| Formula | Theory | Remark | W_sep [J m-2] |
|---|---|---|---|
| P63/mmc Re(10-11) on Pa-3 PdSb2(100) | ML-r²SCAN+rVV10 | this method failed a lab check | 2.95 |
| Fm-3m RbF (100) on a Pbam PbZrO3 (001) substrate | ML-r²SCAN+rVV10 | this method failed a lab check | 1.44 |
| Pm-3m PrHg (110) on a R-3c InF3 (10-14) substrate | ML-r²SCAN+rVV10 | this method failed a lab check | 2.64 |
| Fm-3m Cu (110) on a Fm-3m Th (111) substrate, coincidence cell 2 | ML-r²SCAN+rVV10 | this method failed a lab check | 3.05 |
| F-43m GaSb (110) on a P42/mnm TiO2 (100) substrate | ML-r²SCAN+rVV10 | this method failed a lab check | 0.39 |
| Pn-3m Cu2O (110) on a P63/mmc Er (10-10) substrate | ML-r²SCAN+rVV10 | this method failed a lab check | 4.63 |
| P42/mnm IrO2(100) on P42/nmc ZrO2(100), fit 4 | ML-r²SCAN+rVV10 | this method failed a lab check | 1.92 |
| Pnma YScO3 (100) on a Pm-3m SrTiO3 (100) substrate, coincidence cell 3 | ML-r²SCAN+rVV10 | this method failed a lab check | 2.10 |
| Pbcn V2C(110) on Cmm2 V2MoO8(010) | ML-r²SCAN+rVV10 | this method failed a lab check | 4.59 |
| R-3m Cs2O (10-14) on a Fm-3m GeTe (100) substrate | ML-r²SCAN+rVV10 | this method failed a lab check | 0.59 |
| P4/nmm AgLaOS (001) on a Pm-3m ScPd3 (100) substrate, coincidence cell 3 | ML-r²SCAN+rVV10 | this method failed a lab check | 2.39 |
| P6/mmm YCu5 (10-10) on an I-42d CuBSe2 (101) substrate | ML-r²SCAN+rVV10 | this method failed a lab check | 2.11 |
| Fm-3m PtIn2 (111) on a Fd-3m Ge (100) substrate | ML-r²SCAN+rVV10 | this method failed a lab check | 1.58 |
| Pm-3m TbMg (100) on a P-4m2 CdZnTe2 (100) [zincblende (110)] substrate | ML-r²SCAN+rVV10 | this method failed a lab check | 1.94 |
| Pnma Ni2Si (101) on a F-43m GaAs (100) substrate, coincidence cell 2 | ML-r²SCAN+rVV10 | this method failed a lab check | 2.25 |
| I-42d CuGaTe2(103) on P63/m Ba4Ta2O9(0001) | ML-r²SCAN+rVV10 | this method failed a lab check | 0.70 |
| P63/mmc MoSe2(0001) on I41/amd ScPO4(100) | ML-r²SCAN+rVV10 | this method failed a lab check | 0.31 |
| I41/amd Sn (101) on a Pnma Nb2C (100) substrate | ML-r²SCAN+rVV10 | this method failed a lab check | 3.02 |
| P-3m1 CaMg2Bi2 (0001) on a Fd-3m MgRh2O4 (111) substrate | ML-r²SCAN+rVV10 | this method failed a lab check | 2.85 |
| Pa-3 PtP2(110) on P63/mmc Zr(0001) | ML-r²SCAN+rVV10 | this method failed a lab check | 4.07 |
| Fm-3m SrS (100) on a F-43m BAs (110) substrate | ML-r²SCAN+rVV10 | this method failed a lab check | 0.30 |
| P21 HfZrO4(001) [ferroelectric hafnia (100)] on Fm-3m CrN(100) | ML-r²SCAN+rVV10 | this method failed a lab check | 2.49 |
| R-3c Al2O3 (0001) on a Fm-3m Pd (100) substrate | ML-r²SCAN+rVV10 | this method failed a lab check | 1.70 |
| P63/mmc TaS2(0001) on Pnnm FeSe2(101) | ML-r²SCAN+rVV10 | this method failed a lab check | 0.49 |